Estimates, from a fitted model

# ML-estimated energy gap [eV]
InVO3.95Se0.05 | 3.23
CoGeH2O4 (R-3, rhombohedral) | 3.60
Al0.82Ga0.18Sb | 1.46
F4SbTe3 | 2.09
Ga0.48In0.52As0.079Sb0.921 | 0.35
ZnCr1.98Sc0.02S4 | 1.69
Cu0.9Al0.9Se2.1 | 2.58
Cs2YHCl6 | 6.89